Surrogate-model predictions

{"compound": "NbN(10-10) [P-6m2] deposited on CoGe2(111) [Cmce]", "method": "ML-estimated r2SCAN+rVV10", "interfacial work of separation [J m⁻²]": 1.45}
{"compound": "Co(0001) [P63/mmc] deposited on AgCl(100) [Fm-3m]", "method": "ML-estimated r2SCAN+rVV10", "remark": "this method failed a lab check: work of separation", "interfacial work of separation [J m⁻²]": 1.2}
{"compound": "PrCd(100) [Pm-3m] deposited on MoS2(0001) [P63/mmc]", "method": "ML-estimated r2SCAN+rVV10", "remark": "this method failed a lab check: work of separation", "interfacial work of separation [J m⁻²]": 1.53}
{"compound": "P-3m1 Sc2C(01-11) on Pnma TcP3(100)", "method": "ML-estimated r2SCAN+rVV10", "remark": "this method failed a lab check: work of separation", "interfacial work of separation [J m⁻²]": 2.44}
{"compound": "ThP(100) [Fm-3m] deposited on FeSe2(101) [Pnnm]", "method": "ML-estimated r2SCAN+rVV10", "remark": "this method failed a lab check: work of separation", "interfacial work of separation [J m⁻²]": 1.3}
{"compound": "Im-3m Mo(110) on I41/amd Sn(101)", "method": "ML-estimated r2SCAN+rVV10", "interfacial work of separation [J m⁻²]": 3}
{"compound": "NbIr(101) [P4/mmm] deposited on BaAg2(011) [Imma]", "method": "ML-estimated r2SCAN+rVV10", "interfacial work of separation [J m⁻²]": 2.02}
{"compound": "CuGaS2(101) [I-42d] deposited on BaSnO3(110) [Pm-3m]", "method": "ML-estimated r2SCAN+rVV10", "interfacial work of separation [J m⁻²]": 1.36}
{"compound": "Ag3Sn(001) [Pmmn] deposited on MgI2(0001) [P-3m1]", "method": "ML-estimated r2SCAN+rVV10", "remark": "this method failed a lab check: work of separation", "interfacial work of separation [J m⁻²]": 0.25}
{"compound": "R-3m Ca2PI(10-14) on P4/nmm ThOTe(001)", "method": "ML-estimated r2SCAN+rVV10", "interfacial work of separation [J m⁻²]": 0.31}
{"compound": "Fd-3m Ge(110) on F-43m TiPtGe(100)", "method": "ML-estimated r2SCAN+rVV10", "interfacial work of separation [J m⁻²]": 2.32}
{"compound": "Sr(001) on Y-ended YB2(11−21) (aluminium diboride structure)", "method": "ML-estimated r2SCAN+rVV10", "remark": "this method has passed no lab check, and failed one on pairs that react", "interfacial work of separation [J m⁻²]": 1.05}
{"compound": "In(110) [I4/mmm] deposited on CaGe2O5(100) [P-1]", "method": "ML-estimated r2SCAN+rVV10", "remark": "this method failed a lab check: work of separation", "interfacial work of separation [J m⁻²]": 1.1}
{"compound": "PtSb(10-10) [P63/mmc] deposited on InGaP2(001) [P-4m2] [zincblende (100)]", "method": "ML-estimated r2SCAN+rVV10", "remark": "this method failed a lab check: work of separation", "interfacial work of separation [J m⁻²]": 1.22}
{"compound": "NbGa3(112) [I4/mmm] deposited on ZrO2(100) [P42/nmc]", "method": "ML-estimated r2SCAN+rVV10", "remark": "this method failed a lab check: work of separation", "interfacial work of separation [J m⁻²]": 1.27}
{"compound": "Mg(10-11) [P63/mmc] deposited on Pd(100) [Fm-3m]", "method": "ML-estimated r2SCAN+rVV10", "interfacial work of separation [J m⁻²]": 3.86}
{"compound": "Tm(0001) [P63/mmc] deposited on HfO2(111) [Fm-3m]", "method": "ML-estimated r2SCAN+rVV10", "remark": "this method failed a lab check: work of separation", "interfacial work of separation [J m⁻²]": 2.31}
{"compound": "ZrSi2(010) [Cmcm] deposited on V6C5(0001) [P3112]", "method": "ML-estimated r2SCAN+rVV10", "interfacial work of separation [J m⁻²]": 4.5}
{"compound": "InBr(010) [Cmcm] deposited on AgYTe2(001) [P-421m]", "method": "ML-estimated r2SCAN+rVV10", "interfacial work of separation [J m⁻²]": 0.35}
{"compound": "P6/mmm YB2(10-11) on I4/mmm Ca2ZnN2(110)", "method": "ML-estimated r2SCAN+rVV10", "remark": "this method failed a lab check: work of separation", "interfacial work of separation [J m⁻²]": 1.89}
{"compound": "NbB(010)–Cu(001) interface", "method": "ML-estimated r2SCAN+rVV10", "remark": "this method has passed no lab check, and failed one on pairs that react", "interfacial work of separation [J m⁻²]": 3.61}
{"compound": "Fe3Al2Si4(010) [Cmcm] deposited on Cu3Sn(100) [Pmmn]", "method": "ML-estimated r2SCAN+rVV10", "interfacial work of separation [J m⁻²]": 2.49}
{"compound": "SrMoO3(110)–CuPd(110) interface", "method": "ML-estimated r2SCAN+rVV10", "remark": "this method has passed no lab check, and failed one on pairs that react", "interfacial work of separation [J m⁻²]": 1.67}
{"compound": "TiW(110) [Fd-3m] [bcc (110)] deposited on Au(100) [Fm-3m]", "method": "ML-estimated r2SCAN+rVV10", "interfacial work of separation [J m⁻²]": 4.13}
{"compound": "HoS(100) [Fm-3m] deposited on Ag(100) [Fm-3m]", "method": "ML-estimated r2SCAN+rVV10", "interfacial work of separation [J m⁻²]": 1.41}
{"compound": "Y3Ge5(011) [Fdd2] deposited on ScSe(100) [Fm-3m]", "method": "ML-estimated r2SCAN+rVV10", "interfacial work of separation [J m⁻²]": 1.09}
{"compound": "TiAlN2(001) [P4/mmm] [rock salt (100)] deposited on NaCl(100) [Fm-3m]", "method": "ML-estimated r2SCAN+rVV10", "remark": "this method failed a lab check: work of separation", "interfacial work of separation [J m⁻²]": 0.5}
{"compound": "Ti2N(110) [P42/mnm] deposited on La2O3(0001) [P-3m1]", "method": "ML-estimated r2SCAN+rVV10", "remark": "this method failed a lab check: work of separation", "interfacial work of separation [J m⁻²]": 2.1}
{"compound": "SrTl(111) [Pm-3m] deposited on Ta4N5(001) [I4/m]", "method": "ML-estimated r2SCAN+rVV10", "interfacial work of separation [J m⁻²]": 1.48}
{"compound": "Sc3InN(110) [Pm-3m] deposited on YScO3(100) [Pnma]", "method": "ML-estimated r2SCAN+rVV10", "remark": "this method failed a lab check: work of separation", "interfacial work of separation [J m⁻²]": 1.74}
{"compound": "Ag(111) [Fm-3m] deposited on GaF3(01-12) [R-3c]", "method": "ML-estimated r2SCAN+rVV10", "remark": "this method failed a lab check: work of separation", "interfacial work of separation [J m⁻²]": 0.55}
{"compound": "Au(110) [Fm-3m] deposited on ZnWO4(110) [P2/c]", "method": "ML-estimated r2SCAN+rVV10", "remark": "this method failed a lab check: work of separation", "interfacial work of separation [J m⁻²]": 0.81}